Compound	Symmetry	Theory	ΣI_IR [km/mol]
LaMnVO6	P-31c	ML-r2SCAN and HSE06	13114
Zn(HSO4)2	P21/c	ML-r²SCAN	11379
MgInSi4P7O27	P212121	ML-r²SCAN	29810
CaCr2S4	P2/m	ML-r2SCAN and HSE06	2722
Bi6TiO8(IO4)2	P1	ML-r²SCAN	26866
MgNbO2	P63/mmc	ML-r²SCAN	3251
CaYAlTe2Se	Cmcm	ML-r2SCAN+rVV10 and r2SCAN	1838
Sm6Cr2O15	Ccc2	ML-r²SCAN	18349